Y12ScTi3Mn4Co12 (space group P21/c); ML-r²SCAN; bulk modulus K: 75 GPa